Task: estimate the ML-r2SCAN result for the interchange of one Sn atom and one Zn atom in InZnSn (P6_3/mmc, hexagonal) (charge: 0).
Answer: swap energy ΔE_swap for two nearby atoms 0.31 eV

Q: What does ML-r2SCAN give for the (11-20) facet of GaAl2Ge (R3m, rhombohedral)?
A: The work function is 4.37 eV.

Task: estimate the ML-r²SCAN with HSE06 band edges result for Ti3AlC2 on 6H-SiC(000-1) (remark: this method failed a lab check).
Answer: n-SBH 0.31 eV

Task: estimate the ML-r²SCAN+rVV10 result for amorphous Te0.43Ge0.37Sb0.1Ti0.1 (remark: a learned potential made the glass).
Answer: mass density 5.44 g/cm³

Task: estimate the ML-r2SCAN result for Mg2AsBrN2 (P2_1, monoclinic) (remark: without LO-TO splitting).
Answer: highest-frequency Γ mode without LO–TO splitting 839 cm-1

Q: What does ML-r²SCAN+rVV10 with HSE06 band edges give for the Fe(110)/Sc2Si2O7(110) interface?
A: The n-SBH is 1.82 eV.

Q: What does ML-r2SCAN give for a neutral Zr vacancy in Zr4PtGa (I422) (Zr-rich)?
A: The energy of formation is 2.51 eV.

Q: What does ML-r²SCAN+rVV10 give for amorphous La0.46S0.45Ge0.09 (remark: a learned potential made the glass)?
A: The Young's modulus is 54 GPa.

Q: What does ML-r2SCAN give for CaCrFeGe2 (I-4m2, tetragonal)?
A: The G-modulus is 49 GPa.

Q: What does ML-HSE06 give for the Te_Sb defect in CsSbH2Cl8 (P-1, triclinic) (remark: further charges may be stable)?
A: The charge-state transition level (+/0) referenced to the VBM is 1.59 eV.

Q: What does ML-r²SCAN+rVV10 give for the Sb(0001)/NbSi2(11−21) interface (remark: this method failed a lab check)?
A: The ideal work of separation is 1.10 J/m2.

Task: estimate the ML-r²SCAN+rVV10 result for R-3m Sb(0001) on P63/mmc GaSe(0001) (remark: this method failed a lab check).
Answer: ideal work of separation 0.25 J/m2

Task: estimate the ML-r²SCAN+U result for Si2TeO7 (P-31c).
Answer: formation enthalpy -2.22 eV/atom

Q: What does ML-r2SCAN give for amorphous Fe0.81P0.11Mo0.08 (remark: a learned potential made the glass)?
A: The mass density is 7.62 g/cm³.

Q: What does ML-r²SCAN+rVV10 give for orthorhombic Mo2C(111) covered by orthorhombic RuB2(001) (remark: this method failed a lab check)?
A: The ideal work of separation is 4.82 J/m2.

Task: estimate the ML-r²SCAN with HSE06's shift result for amorphous S0.39As0.33Ge0.2Se0.08 (remark: a learned potential made the glass; this method failed a lab check).
Answer: estimated optical band gap (Tauc) 1.59 eV

Q: What does ML-r2SCAN give for the interchange of one Ca atom and one S atom in CaSc4S6 (Cmcm, orthorhombic) (charge: 0)?
A: The swap energy ΔE_swap for two nearby atoms is 6.11 eV.

Q: What does an ML model of the study of a defect (r²SCAN, against HSE06's band edges, with one trapped carrier's self-interaction removed) give for the Li_Sc defect in Sc2CO5 (C2/c, monoclinic) (remark: further charges may be stable)?
A: The ΔHf of the defect at EF = E_VBM + Eg/2 in its most favorable growth limit is 0.32 eV.

Task: estimate the ML-r2SCAN result for the (100) surface of Sn4AlS8 (F-43m).
Answer: surface formation energy 0.15 J/m2

Q: What does ML-r²SCAN+rVV10 give for trigonal BiPO4(10-10) covered by cation-ordered rock-salt Li3NbO4(110) (remark: this method failed a lab check)?
A: The ideal work of separation is 0.71 J/m2.

Q: What does ML-HSE06 + SOC give for GaAs0.75P0.25/GaAs0.8125P0.1875 on a (110) GaP substrate (remark: this method failed a lab check)?
A: The conduction band offset ΔEc (positive if lower in GaAs0.75P0.25) is -0.01 eV.

Q: What does ML-r²SCAN with HSE06's shift give for amorphous Co52Nb30Si18 oxide (remark: a learned potential made the glass; this method failed a lab check)?
A: The estimated optical band gap (Tauc) is 4.16 eV.

Q: What does ML-r2SCAN give for the neutral V_Se defect in AgGa2PSe2 (P1, triclinic) (Se-rich)?
A: The energy of formation is 2.21 eV.

Q: What does ML-r2SCAN give for ScRhAu2 (Amm2, orthorhombic)?
A: The bulk modulus B0 is 155 GPa.